Machine-learning estimates, not calculations

ML-estimated r²SCAN+rVV10 gives GeS(100) on an InAs(111)A substrate a work of separation (WoS) of 0.42 J/m^2.
ML-estimated r²SCAN+rVV10 gives CrB4(100) on a Na2S5(110) substrate (remark: this method failed a lab check: work of separation) a work of separation (WoS) of 2.61 J/m^2.
ML-estimated r²SCAN+rVV10 gives Sr4As2O(001) on a Ba2ZnAs2(010) substrate a work of separation (WoS) of 1.05 J/m^2.
ML-estimated r²SCAN+rVV10 predicts that CaZrO3(100) on a Cu3NbS4(110) substrate has a work of separation (WoS) of 0.96 J/m^2.
ML-estimated r²SCAN+rVV10 gives FeSn(10-10) on a Ti(0001) substrate a work of separation (WoS) of 3.61 J/m^2.
ML-estimated r²SCAN+rVV10 gives Ce(001) on LaScO3(100) (remark: this method failed a lab check: a work of adhesion's change between two substrates) an interfacial cleavage energy of 1.7 J/m^2.
ML-estimated r²SCAN+rVV10 gives TiN(001) on layered boron nitride-type BN(0001) (remark: this method failed its lab check) an interfacial cleavage energy of 0.36 J/m^2.
ML-estimated r²SCAN+rVV10 gives NiAl(111) on a Cu2O(111) substrate (remark: this method failed a lab check: work of separation) a work of separation (WoS) of 2.84 J/m^2.
ML-estimated r²SCAN+rVV10 predicts that ThTe(110) on a KF(100) substrate (remark: this method failed a lab check: work of separation) has a work of separation (WoS) of 0.62 J/m^2.
ML-estimated r²SCAN+rVV10 gives P-3m1 CaI2(0001) on P3121 Se(10-10) a work of separation (WoS) of 0.16 J/m^2.
ML-estimated r²SCAN+rVV10 gives Mo3Al2C(100) on a Cs2P3(001) substrate (remark: this method failed a lab check: work of separation) a work of separation (WoS) of 0.57 J/m^2.
ML-estimated r²SCAN+rVV10 predicts that Co2AlSi2(11-20) on a TaC(100) substrate has a work of separation (WoS) of 2.33 J/m^2.